At the ML-r2SCAN+rVV10 level, Tl5Cu2Sb5S4O3(21-31) surface (R-3) shows a surface energy σ of 0.36 J m⁻². At the ML model of a dielectric-dependent hybrid with spin–orbit coupling level, YAl0.25Lu0.75O3/KTaO3 on LSAT(001) (remark: this method failed a lab check) shows a conduction-band edge of KTaO3 above that of YAl0.25Lu0.75O3 of -3.11 eV. At the ML-r²SCAN level, intermetallic HfCd (Cmcm) shows an E_form of 0.04 eV/atom. According to ML-r²SCAN, the (110) surface of Er7Rh2Te2 (Imm2) has a work function of 3.30 eV. According to ML-r²SCAN, intermetallic Ca2Ni2Au3 (C2/m) has a B0 of 88 GPa. At the ML-r²SCAN level, NaCaGaOPt (P4/nmm) shows a modulus of rigidity (G) of 34.8 GPa. At the ML-r²SCAN level, calcium magnesium titanium oxide (CaMg2Ti2O7) (Cmc2_1) shows a modulus of rigidity (G) of 93 GPa. According to ML-r2SCAN+rVV10, Ca2SnSe4 (P-42m) (remark: without LO-TO splitting) has an ω_max(Γ) of 255 cm-1.